ML-r²SCAN gives LaEuW2Br2O6 (P21/m) a formation enthalpy of -2.58 eV atom⁻¹.